Machine-learning estimates, not calculations

Formula & Theory & Remark & Work of separation W_sep [J/m²] \\
\hline
TaN(10-10) (P-62m)/BiOBr(001) (P4/nmm) & ML-predicted r2SCAN+rVV10 & this method failed a lab check: work of separation & 0.87 \\
Fm-3m PmPo(100) on C2/m Ga4GeO8(201) & ML-predicted r2SCAN+rVV10 & this method failed a lab check: work of separation & 1.38 \\